Surrogate-model predictions

We ran ML-estimated r²SCAN+rVV10 on Fd-3m MgCu2(100) on R-3m Ge4As2Te7(0001) (remark: this method failed a lab check: work of separation) and found that its interfacial work of separation is 1.17 J m⁻². We ran ML-estimated r²SCAN+rVV10 on I41/amd Sn(110) on C2/m Nb2Se(100) and found that its interfacial work of separation is 1.46 J m⁻². When a film of trigonal Ti6O (0001) on cubic Laves phase MgCu2 (111) is calculated with ML-estimated r²SCAN+rVV10, the interfacial work of separation is 4.26 J m⁻². We ran ML-estimated r²SCAN+rVV10 on Pm-3m TaIr3(100) on Pm-3m ScPt(110) and found that its interfacial work of separation is 4.2 J m⁻². When a film of cubic ZrB12 (110) on ζ-Fe2N-type W2C (010) is calculated with ML-estimated r²SCAN+rVV10, the interfacial work of separation is 4.69 J m⁻². We ran ML-estimated r²SCAN+rVV10 on a film of cubic SrTiO3 (100) on orthorhombic Sr2Nb2O7 (010) and found that its interfacial work of separation is 1.34 J m⁻². We ran ML-estimated r²SCAN+rVV10 on Fm-3m ScSb(100) on Pmc21 AlGaN2(100) [wurtzite (11-20)] (remark: this method failed a lab check: work of separation) and found that its interfacial work of separation is 0.92 J m⁻². When Pnma SrNbO3(100) on Fm-3m Rh(110) is calculated with ML-estimated r²SCAN+rVV10, the interfacial work of separation is 3.08 J m⁻². When a film of hexagonal Re (10-11) on orthorhombic CrB (111) is calculated with ML-estimated r²SCAN+rVV10, the interfacial work of separation is 5.56 J m⁻². When a film of α-W (110) on cubic Laves phase ZrW2 (110) is calculated with ML-estimated r²SCAN+rVV10, the interfacial work of separation is 5.47 J m⁻². When a film of spinel ZnCr2O4 (100) on cubic GaSb (100) is calculated with ML-estimated r²SCAN+rVV10, the interfacial work of separation is 1.59 J m⁻². We ran ML-estimated r²SCAN+rVV10 on Cmcm SrSn(010) on I4/mcm Mo5Si3(110) and found that its interfacial work of separation is 1.35 J m⁻². When a film of face-centered cubic Au (110) on hexagonal HfB2 (10-11) is calculated with ML-estimated r²SCAN+rVV10, the interfacial work of separation is 2.89 J m⁻². We ran ML-estimated r²SCAN+rVV10 on a film of trigonal Sb2Te (0001) on rhombohedral CrCl3 (0001) (remark: this method failed a lab check: work of separation) and found that its interfacial work of separation is 0.24 J m⁻². When a film of hexagonal YGa2 (10-11) on hexagonal AlB2 (10-11) is calculated with ML-estimated r²SCAN+rVV10, the interfacial work of separation is 1.87 J m⁻². When a film of cubic TmMg (100) on ε-Cu15Si4 (110) is calculated with ML-estimated r²SCAN+rVV10, the interfacial work of separation is 3.24 J m⁻².